All results below come from a machine-learned surrogate that estimates what the named method would give; none is a calculation or measurement. Some random noise has been added.

Modelling a single Zr atom replacing In and interstitial Mo side by side in zinc-blende InP (remark: all defects neutral) with ML-estimated HSE06, one finds that the pair binding energy is about 1.2 eV.
In ML-estimated HSE06, the total association energy (energy released when the vacancy and all dopants come together, all species neutral) associated with a vacancy whose nearest neighbours include two Mg and two Ga in germanium is 3.3 eV.
System: the Nb interstitial at the interface between NbGe2 (CrSi2 type) and Si(001) (remark: an idealized interface); functional: ML-estimated r2SCAN; segregation energy (final minus initial energy as the dopant leaves the semiconductor interior for the best interface site): -1.8 eV.
For a single S2InV defect in germanium, the ML-estimated HSE06 total binding energy (neutral cluster relative to all its separate neutral parts, positive if bound) is about 5.18 eV.
The ML-estimated HSE06 binding energy (neutral pair relative to its separate neutral parts, positive if bound) for the Cl interstitial adjacent to Ga occupying one Si site in silicon is 1.06 eV.
As for Ti at an interstitial site placed at the Ni2Si-on-SiGe(001) interface (remark: an idealized interface), the dopant segregation energy (best interface site relative to the semiconductor interior, negative if the interface is preferred) with ML-estimated r2SCAN comes out at about -2.44 eV.
For Li at an interstitial site and the In_Si substitutional defect on neighbouring sites in Si (Fd-3m), the pairing energy (isolated neutral defects minus neutral pair, positive if bound) at the ML-estimated HSE06 level of theory is about 1.5 eV.
The ML-estimated r2SCAN+rVV10 relaxed work of adhesion for Co(0001) on Ta-ended TaN(10-11) (tungsten carbide structure) with 14.0 S atoms per square nanometre where the two meet (remark: this method has passed no lab check, and failed one on pairs that react) is 2.3 J/m².
Turning to an extra Ni atom between lattice sites at an interface site in the CaGe/Ge(110) stack (remark: an idealized interface), the ML-estimated r2SCAN segregation energy (dopant energy at the best interface site minus that inside the semiconductor) amounts to -0.43 eV.
